Br1 K1 Li2 O1 in #123
functional: ML-r2SCAN+rVV10
hole mass: 1.65 m_e

As1 O1 Pr1 Zn1 in #130
functional: ML-r2SCAN meta-GGA
hole mass: 0.44 m_e

Sn7Ge9O24 in R3
functional: ML-r2SCAN meta-GGA
hole mass: 2.12 m_e

Ni2 O4 P1 in #14
functional: ML-r2SCAN+rVV10
hole mass: 8.1 m_e

As1 Bi1 Rb2 Sb2 in #156
functional: ML-r2SCAN+rVV10
hole mass: 0.41 m_e

Al1 Na1 Nb2 O7 in #119
functional: ML-r2SCAN meta-GGA
hole mass: 2.85 m_e

Li2 O13 Si1 V5 in #7
functional: ML-r2SCAN+U
hole mass: 11.8 m_e

F6 Ge1 Mn1 in #14
functional: ML-r2SCAN+U
hole mass: 12.4 m_e